Estimates from a network trained on simulations.

With ML-r²SCAN on a learned potential's paths, we obtain for Rh vacancy diffusion in tetragonal Hf1 Mn1 Rh2 in P4/mmm, #123 (path: the easiest) a migration barrier of 2.03 eV.
With ML-r²SCAN on a learned potential's paths, we obtain for O migration by the vacancy mechanism in AmZnPO in R-3m (path: the easiest) a migration barrier of 1.51 eV.
With ML-r²SCAN+rVV10 on a learned potential's paths, we obtain for Be diffusing interstitially in rhombohedral Be1 Cd1 Se2 in R3m, #160 (ion charge: 2, path: the easiest) a migration barrier of 0.77 eV.
Calculations on Sb diffusing interstitially in monoclinic Ni1 Pt1 Sb6 in C2/m, #12 (path: the easiest) with ML-r²SCAN+rVV10 on a learned potential's paths yield a migration barrier of 0.69 eV.
With ML-r²SCAN on a learned potential's paths, we obtain for S diffusing interstitially in monoclinic C9H11NO5S in P2_1, #4 (ion charge: 4, path: the easiest) a migration barrier of 0.68 eV.
With ML-HSE06 on a learned potential's paths, we obtain for S migration by the vacancy mechanism in Ga2S3 in R-3c (charge: -2, path: the easiest) a migration barrier of 1.04 eV.
Calculations on F migration by the interstitial mechanism in Rb2Bi2(SO3)3F2 in Cm (charge: -1, path: the easiest) with ML-HSE06 on a learned potential's paths yield a migration barrier of 0.26 eV.
Calculations on N vacancy diffusion in hexagonal Cr1 N1 in P6_3/mmc, #194 (path: the easiest) with ML-r²SCAN on a learned potential's paths yield a migration barrier of 2.75 eV.